At the ML-DFT (r2SCAN) level, Ba5Tl7In2Rh2Au3 (11-26) (space group R-3m) shows a surface energy of 0.56 J/m2.
According to ML-DFT (r2SCAN), CaTaO2N (010) (space group Pna21) has a surface energy of 1.34 J/m2.